Estimated by a model fitted to DFT

ML-predicted r2SCAN run on ZnSe (space group F-43m), vacancy-mediated Sn diffusion, zinc-blende, on Zn's site, paired with a vacancy of Zn, charge -2 finished: energy barrier for diffusion (excluding formation) = 1.62 eV
ML-estimated r2SCAN run on HfSiO4, +5 state of Nb on interstitial sites, zircon-type finished: rate-limiting migration barrier = 1.27 eV